Surrogate-model predictions

| crystal | symmetry | system | theory | remark | result |
|---|---|---|---|---|---|
| hafnon, HfSiO4 | - | H interstitial beside substitutional Mg on the Hf sublattice | ML-HSE06 | - | association energy for Mg_Hf(0) + H_i(+1) → Mg_Hf–H_i(+1) 0.7 eV |
| zinc-blende GaAs | F-43m | C on As's site next to interstitial vanadium (V, which isn't a vacancy) | estimated HSE06 | - | binding energy for Fermi level at the conduction band minimum (positive means attraction) 0.35 eV |
| rhombohedral LaAlO3 | R-3c | titanium in place of one aluminum atom beside carbon on the lanthanum site | ML-estimated HSE06 | - | pair binding energy (C_La(-3) + Ti_Al(0) → C_La–Ti_Al(-3)) 1.13 eV |
| wurtzite AlN | P63mc | Ga on N's site next to a vacancy of Al | estimated HSE06 | shallow levels aren't counted | E(-2/-3) − E_VBM 4.49 eV |
| 4H-SiC | P63mc | Mo on Si's site next to Zn on C's site | ML-predicted HSE06 | - | complex binding energy, Mo_Si(+2) + Zn_C(0) → Mo_Si–Zn_C(+2) 1.53 eV |
| GaP | F-43m | Ga-site La with an adjacent Ga vacancy, q = -3, zinc-blende | ML-r2SCAN | - | energy barrier for diffusion (excluding formation) 2.46 eV |
| zinc-blende GaSb | - | nearest-neighbour pair of Hf occupying one Ga site and substitutional N on the Sb site | surrogate HSE06 | - | binding energy (Fermi level at the conduction band's bottom) 0.63 eV |
| monoclinic HfO2 | - | Mn on Hf's site next to Si on Hf's site | ML-HSE06 | shallow levels aren't counted | -3/-4 charge-state transition energy above the VBM 5.46 eV |
| LiTaO3 | R3c | interstitial Se diffusion, rhombohedral, charge 0 | ML-predicted HSE06 | - | migration enthalpy 0.85 eV |
| monoclinic ZrO2 | - | tin substituting for zirconium next to yttrium on the zirconium site | ML-estimated HSE06 | - | association energy for Sn_Zr(+1) + Y_Zr(0) → Sn_Zr–Y_Zr(+1) 0.33 eV |
| Si2N2O | Cmc21 | I_O-Si_O complex | ML-predicted HSE06 | shallow levels aren't counted | transition level above valence band (-1/-3) 5.66 eV |
| α-Al2O3 | - | complex of a single O interstitial and an empty Al lattice site at nearest-neighbour separation | surrogate HSE06 | - | binding energy for v_Al(0) + O_i(+1) → v_Al–O_i(+1) 2.59 eV |
| α-quartz SiO2 | - | B on the Si sublattice and the Sc-on-Si substitution side by side | surrogate HSE06 | - | energy gain upon B_Si(0) + Sc_Si(-1) → B_Si–Sc_Si(-1) 0.95 eV |
| hexagonal La2O3 | P-3m1 | P_La-Cr_i pair | ML-predicted HSE06 | shallow levels aren't counted | E_C − ε(+4/+3) 2.6 eV |
| zinc-blende InP | F-43m | substitutional N on the P site adjacent to As occupying one In site | surrogate HSE06 | - | complex binding energy, As_In(+1) + N_P(0) → As_In–N_P(+1) 0.28 eV |
| monoclinic Ga2O3 | - | one Si atom in place of a host Ga atom directly beside N at an interstitial site | ML-HSE06 | shallow levels aren't counted | E_C − ε(+3/+2) 3.24 eV |